Estimated by a model fitted to DFT

tetragonal Ba₄As₂O (001) with a fcc Cu (100) overlayer by ML-estimated r2SCAN+rVV10 (remark: this method failed a lab check: work of separation) → work of separation 1.17 J/m²
tetragonal Ca₃BN₃ (110) with a monoclinic PaOBr₃ (101̄) overlayer by ML-estimated r2SCAN+rVV10 → work of separation 0.44 J/m²
Fm-3m Au(111) on Imma BaAg2(121) by ML-estimated r2SCAN+rVV10 → work of separation 1.91 J/m²
cubic SrTiO₃ (110) with a tetragonal AgGaS₂ (101) overlayer by ML-estimated r2SCAN+rVV10 → work of separation 0.79 J/m²
tetragonal SrCu₂O₂ (100) with a monoclinic Pt₃Si (110) overlayer by ML-estimated r2SCAN+rVV10 (remark: this method failed a lab check: work of separation) → work of separation 1.92 J/m²
marcasite-type CuSe₂ (101) with a cubic CoSi₂ (111) overlayer by ML-estimated r2SCAN+rVV10 → work of separation 1.33 J/m²
cubic Ge (100) with a rhombohedral RbHoS₂ (0001) overlayer by ML-estimated r2SCAN+rVV10 → work of separation 0.3 J/m²
cubic ScS (100) with a tetragonal Hf₃Ge₂ (100) overlayer by ML-estimated r2SCAN+rVV10 → work of separation 2.07 J/m²
hexagonal Zr (101̄1) with a TiSi₂ (010) [Cmcm] overlayer by ML-estimated r2SCAN+rVV10 → work of separation 4.32 J/m²
I4/mmm In(110) on P-6m2 TaN(11-20) by ML-estimated r2SCAN+rVV10 → work of separation 2.37 J/m²
tetragonal Pt₃Ge (101) with a tetragonal ZrAl₃ (001) overlayer by ML-estimated r2SCAN+rVV10 → work of separation 4.14 J/m²
SiO₂ (110) [I4̄2d] with a trigonal CaZn₂P₂ (0001) overlayer by ML-estimated r2SCAN+rVV10 → work of separation 1.11 J/m²